Rough figures, taken from calculations and perturbed at random

| Compound | Symmetry | System | Theory | Remark | Result |
|---|---|---|---|---|---|
| alpha-quartz GeO2 | P3121 | complex formed by a germanium monovacancy and phosphorus on the germanium site | approximate hybrid DFT (HSE06) | P_Ge–v_Ge(-3) may not be converged; P_Ge–v_Ge can rearrange into a lower defect; the host may rearrange around P_Ge(-1); v_Ge(-4) may not be converged; v_Ge can rearrange into a lower defect | pair binding energy (> 0 is attractive) for Fermi energy at the conduction band edge 2.73 eV |
| beta-Ga2O3 | - | complex formed by interstitial hydrogen and sulfur on the oxygen site | approximate hybrid DFT (HSE06) | S_O–H_i(+5) may not be converged; the host may rearrange around S_O–H_i(+5) | (+5/+3) CTL below the CBM 3.7 eV |
| Ge | - | complex formed by phosphorus on a lattice site and boron on a lattice site | approximate hybrid DFT (HSE06) | - | pair binding energy (> 0 is attractive) for neutral pair from neutral constituents 1.41 eV |
| monoclinic HfO2 | P21/c | complex formed by interstitial nitrogen and tin on the hafnium site | approximate hybrid DFT (HSE06) | N_i(-3) can rearrange into a lower defect; the host may rearrange around N_i(-3); N_i can rearrange into a lower defect | pair binding energy (> 0 is attractive) for (Sn_{Hf}-N_{i})^-3 from Sn_{Hf}^0 + N_{i}^-3 -0.18 eV |
| Al2O3 | R-3c | Zr migration by the interstitial mechanism, corundum, charge +4 | approximate DFT (r2SCAN) | 2 of the search's elastic bands or relaxations gave no result, which could hide a lower path | 3D migration barrier 4.21 eV |
| orthorhombic N2OSi2 | Cmc21 | Au_{i} diffusion, charge state +1 | approximate hybrid DFT (HSE06) | - | ΔE_m ([0 0 1] direction) 0.8 eV |
| AlN | - | complex formed by an aluminum monovacancy and germanium on the aluminum site | approximate hybrid DFT (HSE06) | v_Al can rearrange into a lower defect | pair binding energy (> 0 is attractive) for Fermi energy at mid-gap 1.6 eV |
| diamond cubic Si | Fd-3m | As on Si's site next to Sb on Si's site | approximate hybrid DFT (HSE06) | - | pair binding energy (> 0 is attractive) for neutral pair from neutral constituents -0.03 eV |
| molybdenite (MoS2) | P63/mmc | complex formed by oxygen on the sulfur site and niobium on the molybdenum site | approximate hybrid DFT (HSE06) | - | pair binding energy (> 0 is attractive) for Fermi energy at the conduction band edge 0.24 eV |
| beta-Si3N4 | P63/m | B on Si's site next to C on Si's site | approximate hybrid DFT (HSE06) | some electrons of B_Si–C_Si(-4) may be the host's own; B_Si–C_Si(-4) may not be converged | (−3/−4) CTL above the VBM 5.15 eV |
| SiC | F-43m | N migration by the vacancy mechanism, 3C, on C's site, paired with a vacancy of C, charge +2, unpaired electrons: 1 | approximate DFT (r2SCAN) | - | 3D migration barrier 4.17 eV |
| HfO4Zr | Pc | complex formed by yttrium on the zirconium site and carbon on the oxygen site, modeled as an ordered alloy | approximate hybrid DFT (HSE06) | - | pair binding energy (> 0 is attractive) for (C_{O}-Y_{Zr})^+1 from C_{O}^+2 + Y_{Zr}^-1 0.68 eV |
| monoclinic O2Zr | - | complex formed by magnesium on the zirconium site and lanthanum on the zirconium site | approximate hybrid DFT (HSE06) | the host may rearrange around La_Zr–Mg_Zr(+1); a lower state of La_Zr–Mg_Zr(+1) may be missing; the host may rearrange around Mg_Zr(+1) | pair binding energy (> 0 is attractive) for (La_{Zr}-Mg_{Zr})^+1 from La_{Zr}^0 + Mg_{Zr}^+1 0.97 eV |
| α-quartz O2Si | - | complex formed by arsenic on the silicon site and arsenic on the silicon site | approximate hybrid DFT (HSE06) | the host may rearrange around As_Si–As_Si(0) | (+2/0) CTL above the VBM 3.13 eV |
| tetragonal O3SrTi | I4/mcm | complex formed by sodium on the strontium site and magnesium on the titanium site | approximate hybrid DFT (HSE06) | sensitive to the host's soft mode; the perfect host can distort, which the reference lacks; the host may rearrange around Mg_Ti–Na_Sr(-1) | (−1/−3) CTL above the VBM 0.96 eV |
| GaN | - | complex formed by magnesium on the gallium site and boron on the gallium site | approximate hybrid DFT (HSE06) | - | pair binding energy (> 0 is attractive) for neutral pair from neutral constituents 0.71 eV |
| InGaAs2 | P-4m2 | Al migration by the interstitial mechanism, ordered zinc-blende, charge +3 | approximate DFT (r2SCAN) | - | E_mig within the (0 0 1) plane 1.28 eV |
| C | Fd-3m | As on C's site next to interstitial C | approximate hybrid DFT (HSE06) | - | pair binding energy (> 0 is attractive) for neutral pair from neutral constituents 5.59 eV |
| bixbyite In2O3 | - | interstitial fluorine | approximate hybrid DFT (HSE06) | F_i can rearrange into a lower defect | (0/−1) CTL above the VBM 0.67 eV |
| InGaZnO4 | P2/m | interstitial F, an ordered alloy | approximate hybrid DFT (HSE06) | F_i can rearrange into a lower defect | (0/−1) CTL above the VBM 0.87 eV |
| h-BN | - | complex formed by silicon on the boron site and carbon on the nitrogen site | approximate hybrid DFT (HSE06) | - | pair binding energy (> 0 is attractive) for Fermi energy at mid-gap 1.33 eV |